Machine-learning estimates, not calculations

Task: estimate the surrogate r²SCAN+rVV10 result for a cubic NiAl(110)/hexagonal NbAu2(11-20) junction.
Answer: work of separation per unit area 3.7 J/m²

Q: What does surrogate r²SCAN+rVV10 give for P4/mmm CuAu(110) on P63/m Nb3Se4(10-10)?
A: The work of separation per unit area is 1.55 J/m².

Task: estimate the surrogate r²SCAN+rVV10 result for a hexagonal ZnS(0001)A/rhombohedral NaErS2(0001) junction.
Answer: work of separation per unit area 0.39 J/m²

Q: What does surrogate r²SCAN+rVV10 give for a Td-WTe2(001)/orthorhombic FeAl6(100) junction?
A: The work of separation per unit area is 0.7 J/m².

Q: What does surrogate r²SCAN+rVV10 give for a tetragonal Si3Ge(110) [diamond structure (100)]/perovskite CaSnO3(010) junction?
A: The work of separation per unit area is 2.56 J/m².

Task: estimate the surrogate r²SCAN+rVV10 result for a CsCl-type YbIn(110)/tetragonal BaMoO4(101) junction (remark: this method failed a lab check: work of separation).
Answer: work of separation per unit area 1.13 J/m²

Task: estimate the surrogate r²SCAN+rVV10 result for a cubic Pd3Sn(111)/β-TeO3(0001) junction (remark: this method failed a lab check: work of separation).
Answer: work of separation per unit area 2.48 J/m²

Task: estimate the surrogate r²SCAN+rVV10 result for a marcasite-type NiSb2(101)/cubic PbSe(110) junction (remark: this method failed a lab check: work of separation).
Answer: work of separation per unit area 0.66 J/m²